Predictions of a model fitted to DFT for materials that may not exist (not first-principles results)

## CoGeTe (space group Pbca, no. 61), chromium-for-tellurium substitution
ML-r2SCAN with HSE06 band edges results
remark: further charges may be stable
E(0/-) - E_VBM: 0.36 eV